Surrogate-model predictions for possibly hypothetical materials.

According to ML-r²SCAN+rVV10 with HSE06 band edges, Pnma Sr3SiO(100) on Pm-3m SrZrO3(100), fit 3 has a valence band offset E_v(Sr3SiO) − E_v(SrZrO3) of 4.24 eV.

According to ML-r²SCAN+rVV10 with HSE06 band edges, tin(IV) fluoride (001) [I4/mmm]/hafnium oxide (001) [P4_2/nmc] has a valence band offset E_v(SnF4) − E_v(HfO2) of -3.33 eV.

According to ML-r²SCAN+rVV10 with HSE06 band edges, zinc orthostannate (011) [Imma] [spinel (111)]/silica(10-10) [P3_221] has a valence band offset E_v(Zn2SnO4) − E_v(SiO2) of 1.25 eV.

At the ML-r²SCAN+rVV10 with HSE06 band edges level, potassium fluoride (100) [Fm-3m]/zirconium oxysulfide (110) [P2_13] shows a valence band offset E_v(KF) − E_v(ZrOS) of -3.41 eV.

At the ML-r²SCAN+rVV10 with HSE06 band edges level, I41/amd ScVO4(110) on C2/m Ga2O3(100) shows a valence band offset E_v(ScVO4) − E_v(Ga2O3) of -0.85 eV.

At the ML-r²SCAN+rVV10 with HSE06 band edges level, molybdenum ditelluride (0001) [P6_3/mmc]/Ba3As2O8(0001) [R-3m] shows a valence band offset E_v(MoTe2) − E_v(Ba3As2O8) of 0.97 eV.

At the ML-r²SCAN+rVV10 with HSE06 band edges level, La2GeI2(0001) [R-3m]/cadmium selenide (11-20) [P6_3mc] shows a valence band offset E_v(La2GeI2) − E_v(CdSe) of 0.79 eV.

At the ML-r²SCAN+rVV10 with HSE06 band edges level, silicon(110) [Fd-3m]/BaHfN2(001) [P4/nmm] shows a valence band offset E_v(Si) − E_v(BaHfN2) of -0.12 eV.